Surrogate-model predictions

| Formula | Space group | Case | Theory | Remark | Result |
|---|---|---|---|---|---|
| ferroelectric orthorhombic hafnium dioxide | - | iron interstitial defect adjacent to substitutional fluorine on the oxygen site | ML-predicted DFT-HSE06 | shallow levels aren't counted | transition level ε(−/3−) measured from the VBM 5.51 eV |
| 3C-SiC | F-43m | N on Si's site next to P on Si's site | ML-estimated DFT-HSE06 | shallow levels aren't counted | transition level ε(2+/+) measured from the VBM 1.41 eV |